Surrogate-model predictions for known or invented materials (not calculations)

orthorhombic chrome carbide (001)/cubic carbon (110), fit 4 by ML-r2SCAN+rVV10 with HSE06 band edges (remark: this method failed a lab check) => electron barrier 4.4 eV